Neither calculated nor measured, every value below is a machine-learned model's estimate of what the named method would find. Some random noise has been added.

What does ML-predicted HSE06 give for the Eb for neutral defects (energy released on pairing) of a Bi–Pt defect pair (Bi_As–Pt_i) in CuAu-type InGaAs2 (an ordered alloy)? about 0.47 eV.
At the ML-predicted r2SCAN level, the dopant segregation energy for phosphorus on the Si sublattice at the Si(001) face beneath a layer of a-Ta0.6Si0.4O2.3 (remark: an idealized interface; a learned potential made the glass) is about -0.70 eV.
If ML-predicted HSE06 is used for Cr on Si's site next to interstitial Pt in zinc-blende SiGe (F-43m, an ordered alloy), the resulting binding energy (positive if they attract) (between neutral defects) is 1.5 eV.
Method: ML-predicted HSE06; property: binding energy (positive if they attract) (between neutral defects); structure: Zn in an interstitial position adjacent to a Si-site vacancy in 4H-SiC (#186); value: 8.9 eV.
Here the interfacial dopant segregation energy for magnesium on a host lattice site at the junction of YZn and Si(110) (remark: an idealized interface) is given by ML-predicted r2SCAN as -3.6 eV.
